| compound | space group | system | theory | remark | result |
|---|---|---|---|---|---|
| Li4Be2MgSi2N6 | #12 | - | ML-r2SCAN+rVV10 | - | estimated E_gap 4.41 eV |
| CdGeAs2 | #122 | - | ML-HSE06, on the structure from r2SCAN+rVV10 | - | high-frequency dielectric constant (HSE06) 13.1 |
| Hf4Co | #63 | (132) facet | ML-r²SCAN | - | E_vac − E_F 3.97 eV |
| HfTiO4 | #13 | point defect S_O, Δμ at the growth limit of lowest defect ΔH_f | ML-r2SCAN with HSE06 band edges | further charges may be stable | formation energy for E_F in the middle of the band gap 2.19 eV |
| YIr4Sn6 | #137 | - | ML-r²SCAN | - | average linear thermal expansion coefficient at 300 K 9.5 ppm/°C |
| P63/mmc MnSb(10-10) on F-43m LiAlSi(110) | - | - | ML-r2SCAN+rVV10 with HSE06 band edges | this method failed a lab check | n-type Schottky barrier height 0.19 eV |
| Li2YGaS4 | #5 | (100) facet | ML-r²SCAN | - | surface energy σ 0.48 J m⁻² |
| LaSb3S6 | #14 | - | ML-r2SCANh | - | ε_∞ 8.4 |